Rough figures, taken from calculations and perturbed at random

approximate HSE06 run on polar orthorhombic HfO2, Mg at a site normally held by Hf immediately neighbouring the La-on-Hf substitution finished: -1/-3 charge-state transition energy above the VBM = 1.82 eV